# Neural-network predictions for real and hypothetical materials (not calculations)

Crystal & Method & Remark & Result \\
\hline
Tl(0001) coating on GeO₂(0001) (quartz type) & ML-r2SCAN+rVV10 with HSE06 band edges & - & electron barrier 0.2 eV \\
film of Al(100) (Fm-3m) on InTaO₄(010) (P2/c) & ML-r2SCAN+rVV10 & this method failed a lab check & work of separation 1.6 J/m² \\